# Predictions of a model fitted to DFT

Al4Si3O12 (Pm-3m), neutral vacant Si site, in the silicon-rich limit by ML-r2SCAN => formation energy 13.92 eV
Al0.625Ga0.375P/GaAs0.3125P0.6875 heterojunction, coherently strained to (110)-oriented GaP by ML-HSE06 with spin–orbit coupling (remark: this method failed a lab check) => electron barrier from the first layer into the second 0.32 eV
Ag2Pt4Rh (P4/mmm) by ML-r2SCAN+rVV10 => estimated band gap 0.00 eV
CeNiO3 (cerium nickel oxide) (Pnma) by ML-r2SCAN+U => formation energy -2.69 eV/atom
KNaNdNbO5 (P4/nmm), (103) surface by ML-r2SCAN => surface energy 0.77 J/m2
ScFe2Ge2 (I4/mmm), (100) surface by ML-r2SCAN => surface energy 1.50 J/m2
HfS3(001) (P21/m) covered by KGa3(112) (I-4m2) by ML-r2SCAN+rVV10 (remark: this method failed a lab check) => work of separation 0.65 J/m²
Y17MgAg3 intermetallic (Pmmm), (110) slab by ML-r2SCAN => surface energy 1.06 J/m2
NbP(101) (I41md) contact to NaScO2(0001) (R-3m) by ML-r2SCAN+rVV10 with HSE06 band edges (remark: this method failed a lab check) => electron barrier 4.66 eV
PtGe on AlGaN2(000-1) by ML-r2SCAN with HSE06 band edges (remark: this method failed a lab check) => electron barrier 2.16 eV
MgHf4Co5 (P4/mmm), (105) surface by ML-r2SCAN => surface energy 2.17 J/m2
Cu2HgSiTe4 (I-42m), Eu at the Hg position, growth conditions most conducive to defect formation by ML-r2SCAN+rVV10 with HSE06 band edges (remark: further charges may be stable) => formation energy with Fermi level in mid gap 1.33 eV
SrCdTeSe (R3m) by ML-HSE06 => estimated band gap 2.00 eV
amorphous Ti67Sb22La11 oxide by ML-HSE06 (remark: a learned potential made the glass) => estimated gap with tail states 3.99 eV
IrOs2Se4S2 (Cm) by ML-r2SCAN => estimated band gap 0.00 eV
amorphous Sn86S14 oxide by ML-r2SCAN with HSE06's shift (remark: a learned potential made the glass; this method failed a lab check) => estimated Tauc gap 2.55 eV
CaNi2Sb2 (calcium nickel antimonide) (I4/mmm), neutral vacant Sb site, in the antimony-rich limit by ML-r2SCAN => formation energy 1.79 eV
Rh(111)/1L-MoTe2 junction by ML-r2SCAN+rVV10 with HSE06 band edges (remark: this method failed a lab check) => electron barrier 0.81 eV
Be3SiS5 (C2221), S-on-Be antisite by ML-r2SCAN with HSE06 band edges (remark: further charges may be stable) => transition level above valence band (0/-1) 2.16 eV
SrHf0.5Ti0.5O3/BaHf0.5Sn0.5O3 heterojunction, coherently strained to (001)-oriented PrScO3 by an ML model of a dielectric-dependent hybrid with spin–orbit coupling (remark: this method failed a lab check) => electron barrier from the first layer into the second 1.79 eV
CdGaAsO (C2/m) by ML-r2SCAN => plasma frequency 1.25 eV
Mo(110) on ZnGa2O4(001) (spinel structure) by ML-r2SCAN+rVV10 (remark: this method failed a lab check) => work of separation 1.70 J/m²
Np(SeO3)2 (neptunium(IV) selenite) (P21/c), (001) slab by ML-r2SCAN+rVV10 => ionization potential 6.21 eV
In0.5625Ga0.4375As0.9375P0.0625/In0.125Al0.125Ga0.75As on InP(001) by ML-HSE06 with spin–orbit coupling (remark: this method failed a lab check) => electron barrier from the first layer into the second 0.24 eV
LiSbO3 (C2/m) by ML-r2SCAN (remark: without LO-TO splitting) => highest zone-center phonon 730 cm-1
TiMnCl6 (titanium manganese chloride) (R-3), (11-20) slab by ML-r2SCAN+rVV10 => surface energy 0.29 J/m2
bilayer NbAs2 by ML-r2SCAN+rVV10 (remark: this method failed a lab check) => work of separation 0.435 J/m²
CuGaP4 (copper gallium phosphide) (P-62m), (11-21) slab by ML-r2SCAN => surface energy 0.59 J/m2
Ga3S (gallium sulfide) (R-3m) by ML-r2SCAN+rVV10 => shear modulus 35.0 GPa
NaSrAlF6 (P21/c), (102) surface by ML-r2SCAN => surface energy 0.57 J/m2
Ti3Si2 (titanium silicide) (R-3m), (01-15) slab by ML-RPBE => adsorption energy of CO by RPBE -2.22 eV